Surrogate-model predictions

rhombohedral AlF3 (01-12) with a rhombohedral Sb2TeSe2 (0001) overlayer was studied in ML-estimated r2SCAN+rVV10, where its interface separation energy equals 0.2 J/m². tetragonal NbIr (101) with an orthorhombic IrSi (011) overlayer was studied in ML-estimated r2SCAN+rVV10, where its interface separation energy equals 3.9 J/m². P4/mmm MnPt(001) on Pbca PdS2(001) was studied in ML-estimated r2SCAN+rVV10 (remark: this method failed a lab check: work of separation), where its interface separation energy equals 2.2 J/m². Within ML-estimated r2SCAN+rVV10, Fm-3m Pd(100) on Fd-3m CoCr2O4(100) (remark: this method failed a lab check: work of separation) is found to have an interface separation energy of 1.7 J/m². hexagonal MoP (10-10) with an orthorhombic LaRh (010) overlayer was studied in ML-estimated r2SCAN+rVV10, where its interface separation energy equals 2.5 J/m². rhombohedral CaGa2As2 (11-20) with a cubic Fe (110) overlayer was studied in ML-estimated r2SCAN+rVV10 (remark: this method failed a lab check: work of separation), where its interface separation energy equals 2.4 J/m². orthorhombic ZrPtGe (100) with a hexagonal LiPd (0001) overlayer was studied in ML-estimated r2SCAN+rVV10, where its interface separation energy equals 3.7 J/m². Within ML-estimated r2SCAN+rVV10, R-3 ZnSnF6(01-12) on R-3 CaPdF6(01-12) is found to have an interface separation energy of 0.9 J/m². Within ML-estimated r2SCAN+rVV10, P6/mmm FeSn(0001) on P63/mmc Ti(10-11) is found to have an interface separation energy of 4.1 J/m². orthorhombic YBO3 (100) with an orthorhombic ScGe (111) overlayer was studied in ML-estimated r2SCAN+rVV10 (remark: this method failed a lab check: work of separation), where its interface separation energy equals 1.5 J/m². Within ML-estimated r2SCAN+rVV10, P63/mmc SrAgP(10-10) on Fm-3m LaN(100) is found to have an interface separation energy of 0.9 J/m². tetragonal Fe2B (001) with a tetragonal Pd4S (001) overlayer was studied in ML-estimated r2SCAN+rVV10, where its interface separation energy equals 4.4 J/m². cubic BeSe (110) with a cubic La2Zr2O7 (110) overlayer was studied in ML-estimated r2SCAN+rVV10, where its interface separation energy equals 1 J/m². cubic NaBr (100) with a tetragonal Mg2NF (001) overlayer was studied in ML-estimated r2SCAN+rVV10, where its interface separation energy equals 0.6 J/m². tetragonal LaCuOSe (102) with a cubic LiAlGe (110) overlayer was studied in ML-estimated r2SCAN+rVV10, where its interface separation energy equals 1 J/m². tetragonal Bi2O2Te (103) with a monoclinic SrBi2O4 (100) overlayer was studied in ML-estimated r2SCAN+rVV10, where its interface separation energy equals 0.4 J/m². CuAu (101) in contact with PtSi (210) was studied in ML-estimated r2SCAN+rVV10 (remark: this method has passed no lab check, and failed one on pairs that react), where its work of interfacial separation per unit area equals 2.4 J/m². Within ML-estimated r2SCAN+rVV10, trigonal MgAl2C2 (0001) with a cubic RuAl (110) overlayer (remark: this method failed a lab check: work of separation) is found to have an interface separation energy of 2.6 J/m². Fe (110) in contact with Re-terminated ReB2 (0001) was studied in ML-estimated r2SCAN+rVV10 (remark: this method has passed no lab check, and failed one on pairs that react), where its work of interfacial separation per unit area equals 5.4 J/m². I4/mmm TiGa3(112) on Fm-3m LaS(100) was studied in ML-estimated r2SCAN+rVV10, where its interface separation energy equals 1.4 J/m². Pnma Ni2Si(100) on P63/mmc Be(10-10) was studied in ML-estimated r2SCAN+rVV10, where its interface separation energy equals 4.3 J/m². tetragonal MgGeP2 (001) with an orthorhombic Ni2Si (100) overlayer was studied in ML-estimated r2SCAN+rVV10 (remark: this method failed a lab check: work of separation), where its interface separation energy equals 2.6 J/m². orthorhombic TaVO5 (101) with a hexagonal Ru (0001) overlayer was studied in ML-estimated r2SCAN+rVV10 (remark: this method failed a lab check: work of separation), where its interface separation energy equals 1 J/m². Within ML-estimated r2SCAN+rVV10, cubic Fe4N (111) with a hexagonal Co (0001) overlayer is found to have an interface separation energy of 5.1 J/m².